Estimates for ideal, clean interfaces

crystal  functional  remark  work of separation [J/m²]
Rb2TeCl6 (100) (Fm-3m)/WO3 (001) (P4/nmm) stack  ML-estimated r²SCAN+rVV10  -  0.17
ScRh3 (111) (Pm-3m)/La2Pd2O5 (110) (P42/m) stack  ML-estimated r²SCAN+rVV10  this method failed a lab check: work of separation  2.08
Ba2ZnSb2 (010) (Ibam)/SiO2 (001) (I-42d) stack  ML-estimated r²SCAN+rVV10  -  2.08
PtIn2 (110) (Fm-3m)/Pt3Si (10-1) (C2/m) stack  ML-estimated r²SCAN+rVV10  -  2.57
MoSi2 (101) (I4/mmm)/YNi2 (111) (Fd-3m) stack  ML-estimated r²SCAN+rVV10  -  3.63
CuZn(110) on Al2O3(100) (β-gallia structure)  ML-estimated r²SCAN+rVV10  this method failed a lab check: a work of adhesion's change between two substrates  0.48
Pm-3m MgAg(110) on I4/mcm Mo5Si3(101)  ML-estimated r²SCAN+rVV10  -  2.45
Au (111)/YAlO3 (100) stack  ML-estimated r²SCAN+rVV10  this method failed a lab check: a work of adhesion's change between two substrates  0.98
NiAs (10-11) (P63/mmc)/Ni3Se2 (10-11) (R32) stack  ML-estimated r²SCAN+rVV10  -  1.47
Pmmn Cu3Al(021) on P63mc GaN(10-10)  ML-estimated r²SCAN+rVV10  this method failed a lab check: work of separation  1.91
Pm-3m NbIr3(100) on P6/mmm TiB2(0001)  ML-estimated r²SCAN+rVV10  -  7.19
I-42d CuBS2(101) on Pca21 HfO2(100)  ML-estimated r²SCAN+rVV10  -  0.9
LuMg (110) (Pm-3m)/RbDyO2 (10-14) (R-3m) stack  ML-estimated r²SCAN+rVV10  this method failed a lab check: work of separation  1.39
Fm-3m LiBr(110) on Cc Ga2Se3(010)  ML-estimated r²SCAN+rVV10  -  0.63
Cc Ga2Se3(010) on F-43m AlSb(110)  ML-estimated r²SCAN+rVV10  -  0.64
Sn (101) (I41/amd)/Sr2NI (0001) (R-3m) stack  ML-estimated r²SCAN+rVV10  this method failed a lab check: work of separation  0.23
Rh (100) (Fm-3m)/Zr2N2S (0001) (P63/mmc) stack  ML-estimated r²SCAN+rVV10  this method failed a lab check: work of separation  2.8
DyH2 (110) (Fm-3m)/ZnTiO3 (0001) (R-3) stack  ML-estimated r²SCAN+rVV10  this method failed a lab check: work of separation  1.76
Li2O (111) (Fm-3m)/Zr2N2S (0001) (P63/mmc) stack  ML-estimated r²SCAN+rVV10  -  0.41
RuIn3 (001) (P42/mnm)/KCl (100) (Fm-3m) stack  ML-estimated r²SCAN+rVV10  -  0.3
R-3m Bi(01-12) on P6/mmm SrAg5(0001)  ML-estimated r²SCAN+rVV10  -  1.37
V (110)/CdF2 (111) stack  ML-estimated r²SCAN+rVV10  this method failed a lab check: a work of adhesion's change between two substrates  2.34
P63/mcm Hf5Ge3(10-10) on P6/mmm TiB2(0001)  ML-estimated r²SCAN+rVV10  -  5.68
I4/mmm TiAl3(001) on I4/mmm NbPd3(001)  ML-estimated r²SCAN+rVV10  -  5.28